1. AlFeWO6 [C2/c]: ML-r2SCAN+U CBM effective mass 4.4 m_0
2. platinum [Fm-3m], dilute Ti dopant: ML-DFT (r2SCAN) enthalpy of solution from the pure element -4.15 eV
3. a-Hf0.72Ba0.28O1.382N0.225: ML-r2SCAN+rVV10 (remark: a learned potential made the glass) ΔE_form -3.32 eV per atom
4. Cu7Ni2 [P-3m1]: ML-DFT (r2SCAN) enthalpy of formation 0.02 eV per atom